Estimates from a network trained on simulations for possibly hypothetical materials (not simulated directly):

Task: estimate the ML-r2SCAN+U result for NiBaF4 in Cmc2_1 (remark: without LO-TO splitting).
Answer: highest Γ-point phonon frequency 504 cm⁻¹

Q: What does ML-r2SCAN+rVV10 with HSE06 band edges give for monoclinic La2SiO5(010) contacted by hexagonal MgB2(10-11) (remark: this method failed a lab check)?
A: The φBn is 1.88 eV.

Task: estimate the ML-r²SCAN result for a (101)-oriented Ga4CaTe7 surface in C2.
Answer: ionization potential (IP) 5.46 eV

Q: What does ML-r2SCAN, quasi-harmonic to first order give for Co2MnO6H in Pmn2_1?
A: The r2SCAN-calculated average linear thermal expansivity at room temperature is 6.5 ×10⁻⁶ K⁻¹.

Q: What does ML-r²SCAN give for a single La ↔ Sr site swap in Zn3Sr2La in P4/mmm (charge: 0)?
A: The close anti-site pair energy is 0.00 eV.

Q: What does ML-r2SCAN+rVV10 give for Bi(0001) on Ta-terminated Ta2N(0001) (remark: this method failed a lab check)?
A: The interface separation energy is 1.98 J/m2.

Q: What does ML-HSE06 give for Cs3NbO8 in I-42m?
A: The electronic part of the relative permittivity (εel) is 2.66.

Task: estimate the ML-r²SCAN result for AuSn on Si(110).
Answer: areal energy density of the interface 0.70 J/m2

Q: What does ML-r²SCAN give for crystalline AlVN2 on top of a-ZrO2 (remark: a learned potential made the glass; this method failed a lab check)?
A: The effective workfunction Φ_eff is 3.66 eV.

Q: What does ML-r2SCAN with HSE06's shift give for amorphous aluminum lanthanum oxide (Al0.67La0.33O1.5) (remark: a learned potential made the glass; this method failed a lab check)?
A: The estimated Tauc gap is 5.97 eV.

Q: What does ML-r2SCAN+rVV10 give for amorphous Zn58Zr42 oxide (remark: a learned potential made the glass)?
A: The E_form is -2.64 eV per atom.

Q: What does ML-r2SCAN with HSE06 band edges give for Y5Ge3/6H-SiC(0001) (remark: this method failed a lab check)?
A: The φBn is 0.83 eV.

Q: What does ML-r²SCAN give for ScCu2Ga on O-terminated diamond(001)?
A: The areal energy density of the interface is -4.91 J/m2.

Task: estimate the ML-r²SCAN result for AgC3O5P5 in P2_1/c.
Answer: modulus of rigidity 9.2 GPa

Q: What does ML-r²SCAN give for Cu7AuZn16 in Fm-3m?
A: The electrical resistivity at 300 K is 7.8 μΩ·cm.

Task: estimate the ML model of the study of a defect (r2SCAN, against HSE06's band edges) result for Al at the In position in InS in Pnnm (remark: further charges may be stable).
Answer: ΔHf of the defect at EF = E_VBM + Eg/2 in its most favorable growth limit 0.61 eV

Task: estimate the ML-r²SCAN result for Ni9Cr2Y6P5 in I-4m2.
Answer: E_form -0.87 eV per atom

Q: What does ML-r²SCAN give for Mn3Ru7O20 in P21/c?
A: The bulk modulus B is 216 GPa.

Task: estimate the ML-HSE06 result for DyCa4O5 in I4/m (remark: 4f levels left out).
Answer: estimated energy gap 0.00 eV

Q: What does ML-r²SCAN give for amorphous Ge–As–Se (44 at.% Ge, 6 at.% As and 50 at.% Se) (remark: a learned potential made the glass)?
A: The static k value is 17.5.

Task: estimate the ML model of a dielectric-dependent hybrid + SOC result for a β-Al1.5In0.5O3/β-Al1.25In0.5Ga0.25O3 heterostructure on β-Al0.75In0.5Ga0.75O3(−201) (remark: this method failed a lab check).
Answer: conduction band offset ΔEc (positive if lower in β-Al1.5In0.5O3) -0.34 eV

Task: estimate the ML-r²SCAN result for Co5Al21Y7Ge24 in P6_3mc.
Answer: bulk modulus B 93 GPa

Task: estimate the ML-r²SCAN result for BeLiP in R3m.
Answer: E_form -0.63 eV per atom

Q: What does ML-r2SCAN with HSE06's shift give for amorphous Hf61Zr39 oxynitride with 11% N (remark: a learned potential made the glass; this method failed a lab check)?
A: The estimated Tauc gap is 4.08 eV.